Estimates from a network trained on simulations for materials that may not exist:

According to ML-r2SCAN meta-GGA, amorphous SiO2/HfO2 with a mixed-oxide dipole layer (75% P, 25% Th) (remark: a learned potential made the glass; this method failed a lab check; the HfO2 is largely crystalline) has a ΔV_T of -0.512 V.
At the ML-r2SCAN+rVV10 level, Fm-3m Ag(110) on Immm CsO(011) (remark: this method failed a lab check) shows an interfacial work of separation of 0.41 J/m2.